Estimated by a model fitted to DFT

{"compound": "beta-Ga2O3", "space_group": "C2/m", "system": "Mo occupying one Ga site with F at an interstitial site as its nearest neighbour", "method": "ML-estimated HSE06", "energy lowering upon pairing, Mo_Ga(+1) + F_i(-1) → Mo_Ga–F_i(0) [eV]": 0.76}
{"compound": "germanium", "system": "C on the Ge site paired with Te on the Ge site", "method": "ML-predicted HSE06", "energy gain upon C_Ge(0) + Te_Ge(+2) + 2 e⁻ → C_Ge–Te_Ge(0) [eV]": 0.42}
{"compound": "o-hafnia", "space_group": "Pca21", "system": "pair made of a vanadium interstitial defect and a Ti dopant on a Hf site", "method": "ML-HSE", "remark": "shallow levels aren't counted", "(2-/-) defect level above the top of the valence band [eV]": 5.05}
{"compound": "cubic Y2O3", "system": "substitutional Hf on the Y site and Be occupying one Y site on neighbouring sites", "method": "ML-estimated HSE06", "remark": "shallow levels aren't counted", "ε(+1/0) above the valence band maximum [eV]": 1}
{"compound": "zinc-blende gallium arsenide", "system": "pair made of a vanadium interstitial and gallium-site magnesium", "method": "estimated HSE06 hybrid DFT", "binding energy (positive if they attract) (Mg_Ga(-1) + vanadium_i(+2) → Mg_Ga–vanadium_i(+1)) [eV]": 0.83}
{"compound": "wurtzite AlN", "space_group": "P63mc", "system": "Zr substituting for Al next to interstitial C", "method": "ML-estimated HSE06", "binding energy of the neutral pair [eV]": 2.65}
{"compound": "CaF2", "space_group": "Fm-3m", "system": "one Br atom in place of a host F atom adjacent to the La_Ca substitutional defect", "method": "estimated HSE06", "binding energy associated with Br_F(0) + La_Ca(0) → Br_F–La_Ca(0) [eV]": 0.65}
{"compound": "wurtzite ZnO", "system": "Si substituting for Zn directly beside the Hf-on-Zn substitution", "method": "ML-estimated HSE06", "binding energy (Fermi level at the valence band's top) [eV]": -1.67}
{"compound": "tetragonal ZrO2", "system": "W on interstitial sites in charge state +3", "method": "estimated r2SCAN", "migration barrier [eV]": 2.18}
{"compound": "zinc-blende InP", "space_group": "F-43m", "system": "Sn_In substitution next to a Cu_i interstitial", "method": "ML-HSE06", "binding energy (positive if they attract) (Sn_In(+1) + Cu_i(+1) + e⁻ → Sn_In–Cu_i(+1)) [eV]": -0.29}
{"compound": "zinc-blende CdTe", "system": "vacancy left by a missing Cd atom paired with Al at a site normally held by Cd at nearest-neighbour distance", "method": "ML-estimated HSE06", "binding energy (Fermi level at the conduction band's bottom) [eV]": 0.65}
{"compound": "GeO2", "system": "interstitial Pd atom, q = +3, α-quartz", "method": "ML-predicted HSE06", "migration barrier [eV]": 0.8}